Values estimated by a neural network for materials that may not exist.

When the (21$\bar{3}$1) surface of CaO$_3$Zr in R$\bar{3}$ is calculated with ML-r²SCAN, the surface energy is 1.16 J/m2.

We ran ML-r²SCAN on the (10$\bar{1}$0) surface of AlCo$_3$Zr$_2$ in P6$_3$/mmc and found that its surface energy is 2.19 J/m2.

We ran ML-r²SCAN on the (107) surface of Li$_3$O$_4$Ta in I4/mmm and found that its surface energy is 0.92 J/m2.

We ran ML-r²SCAN on the (11$\bar{2}$3) surface of O$_{12}$PtS$_3$Zn in R3c and found that its surface energy is 0.78 J/m2.

We ran ML-r²SCAN on the (011) surface of NNbTi in Pmn2$_1$ and found that its surface energy is 2.61 J/m2.

When the (102) surface of As$_4$Sb$_2$Zn$_3$ in P4$_3$2$_1$2 is calculated with ML-r²SCAN+rVV10, the surface energy is 0.66 J/m2.

When the (101) surface of O$_5$PTa in Pnma is calculated with ML-r²SCAN, the surface energy is 1.05 J/m2.

We ran ML-r²SCAN+rVV10 on the (010) surface of RbTmBr4 in C2/c and found that its surface energy is 0.16 J/m2.

When the (105) surface of Mg$_6$NiRh$_5$ in Immm is calculated with ML-PBEsol, the surface energy is 1.75 J/m2.

We ran ML-r²SCAN+rVV10 on the (10$\bar{2}$) surface of Fr$_3$H$_4$K$_9$S$_2$Te$_6$ in P2$_1$/c and found that its surface energy is 0.27 J/m2.

When the (010) surface of ordered ZnTe$_{0.5}$Se$_{0.5}$ in Pna2$_1$ is calculated with ML-r²SCAN+rVV10, the surface energy is 0.43 J/m2.

We ran ML-PBEsol on the (101) surface of Ag$_3$GaMg$_2$ in P2/m and found that its surface energy is 0.95 J/m2.

When the (110) surface of Cu$_5$Sn$_7$ in I4mm is calculated with ML-r²SCAN, the surface energy is 0.53 J/m2.

We ran ML-r²SCAN on the (130) surface of BaPd3Cu2 in Cmmm and found that its surface energy is 1.20 J/m2.

We ran ML-r²SCAN on the (100) surface of AgAuIn$_2$ in P2/m and found that its surface energy is 0.60 J/m2.

When the (011) surface of Ge$_2$In$_2$O$_9$Sr$_2$ in P2$_1$/c is calculated with ML-r²SCAN, the surface energy is 1.03 J/m2.

When the (201) surface of Be$_2$Hf$_2$O$_9$PbTi in P$\bar{1}$ is calculated with ML-r²SCAN+rVV10, the surface energy is 1.23 J/m2.

When the (111) surface of GeSrTe$_2$ in P4/mmm is calculated with ML-r²SCAN, the surface energy is 0.26 J/m2.

When the (001) surface of Br$_2$INpO$_3$U$_2$ in P4/nmm is calculated with ML-r²SCAN, the surface energy is 0.06 J/m2.

We ran ML-r²SCAN+rVV10 on the (121) surface of Sc$_2$Se$_5$Si$_2$Te in I4/m and found that its surface energy is 0.38 J/m2.

When the (100) surface of Li$_4$Se$_3$Sr in I4$_1$/a is calculated with ML-r²SCAN, the surface energy is 0.47 J/m2.

We ran ML-r²SCAN+rVV10 on the (01$\bar{1}$4) surface of AlMgSbTe$_2$Zn in P3m1 and found that its surface energy is 0.53 J/m2.

When the (001) surface of FeHfSi$_2$ in Pnma is calculated with ML-r²SCAN, the surface energy is 1.96 J/m2.

When the (11$\bar{2}$0) surface of BiNi in P6$_3$/mmc is calculated with ML-PBEsol, the surface energy is 0.91 J/m2.